{"compound": "Ba4MgPb9Se14", "space_group": "Pc", "method": "ML-r²SCAN + spin-orbit coupling", "conduction spin splitting coefficient α [eV Å]": 0.8887}
{"compound": "HfSeSCl2", "space_group": "R-3m", "method": "ML-r²SCAN + spin-orbit coupling", "conduction spin splitting coefficient α [eV Å]": 0.0000}
{"compound": "BaSn3(P2O7)2", "space_group": "P2_1/c", "method": "ML-r²SCAN + spin-orbit coupling", "conduction spin splitting coefficient α [eV Å]": 0.0000}
{"compound": "Se13H12Cl2O4S2", "space_group": "P-1", "method": "ML-r²SCAN + spin-orbit coupling", "conduction spin splitting coefficient α [eV Å]": 0.0000}